Surrogate-model predictions for known or invented materials (not simulated directly)

ML-r2SCAN+rVV10 run on Ca6Zr2Se5S7 (P-1), neutral S vacancy, S-rich finished: formation energy E_f = 1.64 eV
ML-r2SCAN+rVV10 run on LaScC (P4/nmm, tetragonal), neutral V_{C} defect, C-rich finished: formation energy E_f = 1.56 eV
ML-r2SCAN meta-GGA run on RhSi (Pnma), neutral Rh vacancy, Rh-rich finished: formation energy E_f = 2.56 eV
ML-r2SCAN meta-GGA run on BaRh5Sb2 (Immm, orthorhombic), neutral V_{Ba} defect, Ba-rich finished: formation energy E_f = 4.17 eV
ML-r2SCAN meta-GGA run on DyAgSb (F-43m, cubic), neutral V_{Dy} defect, Dy-rich finished: formation energy E_f = 0.50 eV
ML-r2SCAN meta-GGA run on Sr2Zn2GePd7Au3 (R-3m, rhombohedral), neutral V_{Ge} defect, Ge-rich finished: formation energy E_f = 2.16 eV
ML-r2SCAN meta-GGA run on SmPdSb2 (P4/nmm, tetragonal), neutral V_{Pd} defect, Pd-rich finished: formation energy E_f = 0.94 eV
ML-r2SCAN meta-GGA run on Lu3RhO6 (Ia-3, cubic), neutral V_{O} defect, O-rich finished: formation energy E_f = 4.45 eV
ML-r2SCAN meta-GGA run on orthorhombic perovskite SmGaO3, neutral V_{O} defect, O-rich finished: formation energy E_f = 5.79 eV
ML-r2SCAN meta-GGA run on La7Ta21Al6V18 (P-1, triclinic), neutral v_{V} defect, V-rich finished: formation energy E_f = 1.53 eV
ML-r2SCAN meta-GGA run on Ba3Mo2N2 (P21/m, monoclinic), neutral V_{N} defect, N-rich finished: formation energy E_f = 3.28 eV
ML-r2SCAN meta-GGA run on Sc2Ge2O7 (I-4, tetragonal), neutral V_{Ge} defect, Ge-rich finished: formation energy E_f = 9.25 eV
ML-r2SCAN+rVV10 run on Y2GeSe (R-3m), neutral Se vacancy, Se-rich finished: formation energy E_f = 5.08 eV
ML-r2SCAN meta-GGA run on Sc3HgLu4O12 (R3m, rhombohedral), neutral V_{O} defect, O-rich finished: formation energy E_f = 0.18 eV
ML-r2SCAN meta-GGA run on CaSc2O6 (P-31m, trigonal), neutral V_{Sc} defect, Sc-rich finished: formation energy E_f = 13.18 eV
ML-r2SCAN meta-GGA run on MnN (R-3c, rhombohedral), neutral V_{N} defect, N-rich finished: formation energy E_f = 0.70 eV